Estimates, from a fitted model

Columns: ML-estimated thermal conductivity [W/(m K)]; ML-estimated linear thermal expansion coefficient [10⁻⁶/K]; ML-estimated Young's modulus [GPa]; ML-estimated highest phonon frequency [cm⁻¹]
Pd3Pb3Rb2O9F2 = 1.78 14.5 64 704
Sn4In3Ge3Te14 = 0.56 16.7 39 181
LiGdMo2O8 = 2.63 11.8 80 921
TeP2H6W2O16 = 1.48 18.2 52 2445
VH6NO4 [I-42d] = 1.62 22.7 34 3083
Bi8Te7.2S1.8 = 0.59 16.3 46 185
BaCe0.9Y0.1O2.925 = 2.66 8.9 140 580
Hg3Ag7AlSe2S6 = 0.225 12.6 37 434
NiSn3P4 = 15.4 11.4 100 342
KTm2ZnAg9S9 = 0.373 17.3 53 327
Eu2Si2O7 = 4.99 5.9 150 979
Zr5Ge2.67Ru0.33 = 9.7 9.8 200 281
InCaTe3 = 0.77 14.9 34 205
Er2Yb2Lu2Ge6O21 = 3.58 4.2 170 910
Au0.3Pd0.7 = 75 12.5 130 201
Pr2La2Si2H2O11 = 1.98 9.6 130 1734
SnLa3F13 = 1.66 14.8 78 550
Ba0.51Sr0.49SnO3 = 3.78 9.3 230 757
CeSSbSe2 = 0.61 14.2 58 257
Cu2Na2S3O12 = 2.74 14.4 63 1266
Ba3Si2P4 = 1.81 11.0 67 530
Rb2SeOF4 = 0.73 39.5 23 732
MnLi2 = 17.7 31.6 31 366
KTlTe = 0.62 29.6 22 127
HgTePt3S3 = 1.92 8.8 70 367
BiScMgO4 = 2.64 8.6 140 717
RuFe2O4 = 5.5 8.9 160 644
AlLaSe3 = 0.97 13.7 68 355
Tb2Sb7Se2 = 6.8 13.6 73 186
Cs3YMn3ClO13 = 1.32 19.1 55 934
Na3Br2Cl = 2.27 40.6 31 174
Co4VGe3 = 4.60 12.8 170 304